Machine-learning estimates, not calculations

Within estimated HSE06, a nearest-neighbor pair of a W atom occupying a Hf site and a Si atom occupying a Hf site in HfO2 (Pca21) is found to have a charge-conserving binding energy for Si_Hf(0) + W_Hf(+2) → Si_Hf–W_Hf(+2) of 0.74 eV.

Within surrogate r2SCAN, vacancy-mediated C_Si (V_Si partner) in NiSi2 (Fm-3m) (fluorite-type) is found to have a migration barrier of 1.53 eV.

P_O + V_O complex [-1] in SrTiO3 (I4/mcm) (tetragonal) was studied in ML-predicted r2SCAN, where its activation energy for migration equals 2.17 eV.

Within surrogate HSE06, a Li_Ga substitution next to silicon substituting for antimony in zinc-blende GaSb is found to have a neutral-state association energy of -0.09 eV.

Within ML-estimated HSE06, C on the N sublattice in the first coordination shell of a single Sc atom replacing B in bulk hexagonal BN is found to have a binding energy of the 0 complex of 0.22 eV.

Interstitial Co atoms with charge +3 in ZnO (wurtzite) was studied in ML-r2SCAN, where its energy barrier for diffusion (excluding formation) equals 1.35 eV.

Within estimated HSE06, a complex of B on the Al site and Te in place of one O atom in θ-Al2O3 (remark: shallow levels aren't counted) is found to have a transition level above valence band (+4/+3) of 0.55 eV.

A complex of Na substituting for Ga and interstitial Co in wurtzite GaN (P63mc) was studied in ML-HSE06 (remark: shallow levels aren't counted), where its transition level above valence band (+2/+1) equals 0.11 eV.